Estimates for ideal, clean interfaces

| compound | functional | remark | W_sep [J m⁻²] |
|---|---|---|---|
| TiN(001) deposited on corundum-type Ga2O3(11−20) | ML-predicted r2SCAN+rVV10 | this method failed a lab check: a work of adhesion's change between two substrates | 1.61 |
| TaNi3(001) grown on ScVO4(110) | ML-predicted r2SCAN+rVV10 | this method failed a lab check: work of separation | 1.5 |
| Pd(001) deposited on NbC(110) | ML-predicted r2SCAN+rVV10 | this method has passed no lab check, and failed one on pairs that react | 4.11 |
| ThNi2(10-11) grown on LaPd3(111) | ML-predicted r2SCAN+rVV10 | - | 2.63 |